Surrogate-model predictions

1. Fd-3m SrPd2(111) on Pm-3m ThRh3(100): ML-predicted r2SCAN+rVV10 work of separation 2.62 J/m²
2. Ag(110) (Fm3̄m) with a Cu₃Sn(100) (Pmmn) overlayer: ML-predicted r2SCAN+rVV10 work of separation 1.99 J/m²
3. Cu₃Al(100) (Pmmn) with a FeNi₃(111) (Pm3̄m) overlayer: ML-predicted r2SCAN+rVV10 work of separation 4.34 J/m²
4. I4/mmm MoSi2(001) on R-3m NaHF2(11-20): ML-predicted r2SCAN+rVV10 (remark: this method failed a lab check: work of separation) work of separation 0.68 J/m²
5. P-3m1 Ta2C(10-10) on P63/mmc Ti2GaN(0001): ML-predicted r2SCAN+rVV10 work of separation 5.94 J/m²
6. GaAs(100) (F4̄3m) with a MoP(0001) (P6̄m2) overlayer: ML-predicted r2SCAN+rVV10 (remark: this method failed a lab check: work of separation) work of separation 3.42 J/m²
7. Ni(111) on Ta-ended Ta2N(10−11) (ε-Fe2N structure): ML-predicted r2SCAN+rVV10 (remark: this method has passed no lab check, and failed one on pairs that react) work of separation 4.74 J/m²
8. HfO₂(101) (P4₂/nmc) with a CaAg(111) (Cmcm) overlayer: ML-predicted r2SCAN+rVV10 (remark: this method failed a lab check: work of separation) work of separation 1.13 J/m²
9. BiOCl(001)/Fe(110) interface: ML-predicted r2SCAN+rVV10 (remark: this method failed a lab check: a work of adhesion's change between two substrates) work of separation 0.71 J/m²
10. LaAlO₃(011̄2) (R3̄c) with a ScS(100) (Fm3̄m) overlayer: ML-predicted r2SCAN+rVV10 (remark: this method failed a lab check: work of separation) work of separation 1.56 J/m²
11. TbHg(100) (Pm3̄m) with a TiAl₃(112) (I4/mmm) overlayer: ML-predicted r2SCAN+rVV10 work of separation 2.7 J/m²
12. Li₂S(110) (Fm3̄m) with a HfS₃(001) (P2₁/m) overlayer: ML-predicted r2SCAN+rVV10 work of separation 0.27 J/m²
13. Ru₇B₃(112̄0) (P6₃mc) with a TiAl₃(101) (I4/mmm) overlayer: ML-predicted r2SCAN+rVV10 work of separation 4.86 J/m²
14. P63/mmc Ti2GaN(0001) on R-3m Ti5Al2C3(0001): ML-predicted r2SCAN+rVV10 work of separation 4.88 J/m²
15. ZrO₂(100) (Pca2₁) with an Y₃TaO₇(010) (C222₁) overlayer: ML-predicted r2SCAN+rVV10 work of separation 2.13 J/m²
16. Fm-3m TiN(100) on P-62m Pd2Si(10-10): ML-predicted r2SCAN+rVV10 work of separation 1.95 J/m²